Estimated by a model fitted to DFT

ML-estimated HSE06 predicts that the Si-on-Ga substitution immediately neighbouring an interstitial Na atom in β-Ga2O3 has a binding energy of the neutral pair of -0.39 eV.
ML-predicted HSE06 predicts that a Pd_C substitution beside a B atom occupying a Si site in 4H-SiC in P63mc has a binding energy (positive if they attract) (Fermi level at mid-gap) of 1.83 eV.
surrogate HSE06 predicts that the first-neighbour pair formed by a single Al atom replacing Cd and a single N atom replacing Te in zinc-blende CdTe has a fixed-charge binding energy (q = 0) of 0.53 eV.
estimated HSE06 predicts that a complex of a K interstitial and an O interstitial in monoclinic HfO2 in P21/c has a pair binding energy at total charge +1 of 0.29 eV.
surrogate HSE06 gives a nearest-neighbor pair of a K_i interstitial and a tellurium atom occupying a silicon site in silicon a binding energy (positive if they attract) (Te_Si(+2) + K_i(+1) → Te_Si–K_i(+3)) of -0.7 eV.
estimated HSE06 predicts that B on Ge's site next to Mo on Ge's site in germanium has a binding energy (positive if they attract) (between neutral defects) of 0.77 eV.
ML-predicted HSE06 predicts that Ga on the Hf site next to La replacing a Zr atom in HfZrO4 in Pc (an ordered alloy) has a charge-conserving binding energy for Ga_Hf(0) + La_Zr(0) → Ga_Hf–La_Zr(0) of 1.2 eV.
estimated HSE06 gives the O_S substitutional defect paired with Ge on the W sublattice at nearest-neighbour distance in bulk 2H-WS2 a binding energy for Ge_W(0) + O_S(0) → Ge_W–O_S(0) of 0.1 eV.
ML-predicted HSE06 predicts that the C_La-K_La pair in hexagonal La2O3 has a Fermi-level-dependent binding energy at the conduction band's bottom of -0.86 eV.
ML-HSE06 gives a nearest-neighbor pair of a copper interstitial and a B_Si substitution in quartz (SiO2) in P3221 a Fermi-level-dependent binding energy at the valence band's top of 0.88 eV.
ML-predicted HSE06 gives the nearest-neighbour configuration of a single Mo atom replacing In and As substituting for In in zinc-blende InP a binding energy of the +1 complex of 0.35 eV.
estimated HSE06 gives the Hf-on-Ga substitution as a nearest neighbour of C on the N sublattice in wurtzite GaN an energy lowering upon pairing, C_N(0) + Hf_Ga(+1) → C_N–Hf_Ga(+1) of 0.03 eV.
surrogate HSE06 gives the Ti_Si-V_Zr pair in zircon-type ZrSiO4 a charge-conserving binding energy for Ti_Si(-1) + v_Zr(-4) → Ti_Si–v_Zr(-5) of -0.79 eV.
ML-HSE06 gives Sb on In's site next to interstitial O in crystalline InGaZnO4, with Ga and Zn ordered in rows a Fermi-level-dependent binding energy at the conduction band's bottom of 1.75 eV.
surrogate HSE06 predicts that C on N's site next to Sr on Si's site in β-Si3N4 in P63/m has a pair binding energy (C_N(+1) + Sr_Si(+1) → C_N–Sr_Si(+2)) of 2.12 eV.
surrogate HSE06 gives the Ga_In-P_O complex in bixbyite In2O3 a binding energy (positive if they attract) (Ga_In(0) + P_O(-1) → Ga_In–P_O(-1)) of 0.52 eV.